Neural-network predictions for possibly hypothetical materials (not first-principles results).

According to ML-DFT (r2SCAN), the (110) surface of Li2MgGa in #215 has a WF of 3.72 eV.
At the ML-DFT (r2SCAN) level, MgHgSeS in #160 shows a G-modulus of 16.6 GPa.
At the ML-r²SCAN+rVV10 with HSE06 band edges level, Ca2SnO4(111)/Bi2GeO5(110) shows a valence band lineup (Ca2SnO4 measured from Bi2GeO5) of -0.39 eV.
According to ML-RPBE, the (201) surface of Er2MgCu2 in #127 has a RPBE adsorption energy of O of -2.77 eV.